Within ML-HSE06+SOC, the Al0.25Ga0.75As0.875Sb0.125/HgxMg1−xS (x = 0.0625) heterojunction grown on ZnSe0.8125Te0.1875(001) (remark: this method failed a lab check) is found to have a ΔEc (Hg0.0625Mg0.9375S relative to Al0.25Ga0.75As0.875Sb0.125) of 0.0 eV.
GaAs0.375P0.625/GaAs0.8125P0.1875 on GaAs(110) was studied in ML-HSE06+SOC (remark: this method failed a lab check), where its ΔEc (GaAs0.8125P0.1875 relative to GaAs0.375P0.625) equals -0.1 eV.
Within ML-HSE06+SOC, the GaAs1−xSbx (x = 0.75)/In0.375Ga0.625As0.75Sb0.25 heterojunction grown on InP(001) (remark: this method failed a lab check) is found to have a ΔEc (In0.375Ga0.625As0.75Sb0.25 relative to GaAs0.25Sb0.75) of -0.5 eV.
the In0.5625Ga0.4375As0.8125P0.1875/InxAl1−xP (x = 0.25) heterojunction grown on GaAs(001) was studied in ML-HSE06+SOC (remark: this method failed a lab check), where its ΔEc (In0.25Al0.75P relative to In0.5625Ga0.4375As0.8125P0.1875) equals 0.3 eV.